Estimates, from a fitted model

For each compound: ML-estimated lattice constant a [Å]; ML-estimated thermal conductivity κ [W/(m K)]; ML-estimated highest zone-centre phonon frequency [meV]; ML-estimated Young modulus [GPa]
Pn3̄ Mo₆SnBr₁₄: 12.75 0.76 39 18
Ia-3 Dy1.86Bi0.14O3: 11.95 4.20 78 170
I4/mmm CaFe₂Ge₂: 4.002 5.9 35 110
I4/mmm CaO₂: 3.534 5.2 110 130
R3̄ K₆Be₄Si₆O₁₉: 8.11 3.13 140 110
R32 Na₂O₉Sr₃Ta₂: 6.67 1.68 100 110
Fm3̄m H₂NaScCl₆: 9.82 1.35 150 21
R3̄ MnBeF₆: 5.160 4.23 92 67
P6₃/mmc Ca₆Gd₂Ti₄O₁₇: 5.713 1.94 97 190